These calculated values have been blurred a little, so none is exact

Formula  Space group  System  Functional  Remark  Result
beta-gallium sesquioxide  #12  (Mg_Ga + H_i) complex  approximate hybrid DFT (HSE06)  -  binding energy (positive if they attract) (Fermi level at the conduction band's bottom) 0.59 eV
orthorhombic hafnium(IV) oxide  #29  (Al_Hf + Al_Hf) complex  approximate hybrid DFT (HSE06)  the host may rearrange around Al_Hf–Al_Hf(0)  binding energy (positive if they attract) (Al_Hf(0) + Al_Hf(0) → Al_Hf–Al_Hf(0)) 1.3 eV
wurtzite AlN  P63mc  Ga on Al's site next to interstitial N  approximate hybrid DFT (HSE06)  -  binding energy (positive if they attract) (between neutral defects) -0.05 eV
4H-SiC  P63mc  B on C's site next to interstitial H  approximate hybrid DFT (HSE06)  -  binding energy (positive if they attract) (B_C(-1) + H_i(+1) → B_C–H_i(0)) 1.82 eV
theta-aluminum(III) oxide  -  (Si_Al + V_O) complex  approximate hybrid DFT (HSE06)  Si_Al–v_O(+3) has rearranged away from the named sites  binding energy (positive if they attract) (Fermi level at the valence band's top) -1.11 eV
monoclinic zirconium(IV) oxide  #14  (C_O + Y_Zr) complex  approximate hybrid DFT (HSE06)  -  binding energy (positive if they attract) (Fermi level at mid-gap) 1.15 eV
gallium mononitride  -  (Cd_Ga + Zn_Ga) complex  approximate hybrid DFT (HSE06)  -  binding energy (positive if they attract) (Cd_Ga(0) + Zn_Ga(0) → Cd_Ga–Zn_Ga(0)) 0.07 eV
elemental silicon  -  (Te_Si + V_Si) complex  approximate hybrid DFT (HSE06)  the host may rearrange around v_Si(-2)  binding energy (positive if they attract) (Te_Si(+1) + v_Si(-2) → Te_Si–v_Si(-1)) 2.93 eV
zinc-blende boron nitride  -  (Be_B + V_B) complex  approximate hybrid DFT (HSE06)  Be_B–v_B can rearrange into a lower defect  binding energy (positive if they attract) (Fermi level at the valence band's top) 0.68 eV
monoclinic hafnium zirconate  #7  (Al_Zr + V_O) complex, atomically ordered alloy  approximate hybrid DFT (HSE06)  -  binding energy (positive if they attract) (Al_Zr(-1) + v_O(+2) → Al_Zr–v_O(+1)) 1.31 eV
alpha-quartz SiO2  P3221  Sn on Si's site next to a vacancy of Si  approximate hybrid DFT (HSE06)  Sn_Si–v_Si(-1) can rearrange into a lower defect; Sn_Si–v_Si can rearrange into a lower defect  binding energy (positive if they attract) (Sn_Si(0) + v_Si(-1) → Sn_Si–v_Si(-1)) 2.55 eV